## P42/n Ag4SiO4(111) on R-3m Bi2Te3(0001)
ML-r2SCAN+rVV10 with HSE06 band edges results
valence band lineup (film measured from the substrate): -0.26 eV

## SiO2(001) (P43212)/ScNiBi(110) (F-43m) heterointerface
ML-r2SCAN+rVV10 with HSE06 band edges results
valence band lineup (film measured from the substrate): -4.80 eV

## Er2O2Se(01-11) (P-3m1)/Ba2OTe(001) (P4/nmm) heterointerface
ML-r2SCAN+rVV10 with HSE06 band edges results
remark: 4f levels left out
valence band lineup (film measured from the substrate): -0.17 eV

## I4/mmm Sr2ZnN2(001) on Immm Sr2PdO3(101)
ML-r2SCAN+rVV10 with HSE06 band edges results
valence band lineup (film measured from the substrate): 1.15 eV